Within ML-r2SCAN shifted to the HSE06 gap, AgPF6 (#225) is found to have a refractive index at 589 nm of 1.37.

HfLaLiF8 (#121) was studied in ML-r2SCAN shifted to the HSE06 gap, where its refractive index at 589 nm equals 1.51.

Within ML-r2SCAN shifted to the HSE06 gap + SOC, Hg2Sn3GeI4O4 (#12) is found to have a refractive index at 589 nm of 3.09.

CHCsN2 (#19) was studied in ML-r2SCAN+rVV10 shifted to the HSE06 gap, where its refractive index at 589 nm equals 1.69.

Ba5Au2Se6 (Pbam) was studied in ML-r2SCAN+rVV10 shifted to the HSE06 gap, where its refractive index at 589 nm equals 2.82.

LuCaRbSe3O9 (#11) was studied in ML-r2SCAN shifted to the HSE06 gap, where its refractive index at 589 nm equals 1.80.

Within ML-r2SCAN shifted to the HSE06 gap, InB3F12 (#176) is found to have a refractive index at 589 nm of 1.38.

AgCoO2 (P63/mmc) was studied in ML-r2SCAN+U shifted to the HSE06 gap, where its refractive index at 589 nm equals 2.87.

Within ML-r2SCAN+rVV10 shifted to the HSE06 gap, GaPb5KO12 (#12) is found to have a refractive index at 589 nm of 2.27.

Within ML-r2SCAN shifted to the HSE06 gap, CuBaSiO4 (#173) is found to have a refractive index at 589 nm of 1.77.

Within ML-r2SCAN shifted to the HSE06 gap, UY2N4 (#55) is found to have a refractive index at 589 nm of 2.86.

Within ML-r2SCAN shifted to the HSE06 gap, Tl2CuSe2O14Te2 (#2) is found to have a refractive index at 589 nm of 1.92.